# Values estimated by a neural network for real and hypothetical materials (not simulated directly)

ML-r2SCAN with HSE06 band edges run on Ca2HfO4 (space group Pbam), Rh on O's site (remark: further charges may be stable) finished: transition level above valence band (0/-1) = 3.09 eV
ML-r2SCAN with HSE06 band edges run on NaFeO2 (space group R-3m), Na on Fe's site (remark: further charges may be stable) finished: transition level above valence band (0/-1) = 0.71 eV
ML-r2SCAN with HSE06 band edges run on pseudobrookite-type Ga2TiO5, iron substitutional on titanium (FeTi) (remark: further charges may be stable) finished: transition level above valence band (0/-1) = 2.03 eV
ML-r2SCAN with HSE06 band edges run on Zn4As6ON12 (space group I-43m), carbon substitutional on nitrogen (CN) (remark: further charges may be stable) finished: transition level above valence band (0/-1) = 2.15 eV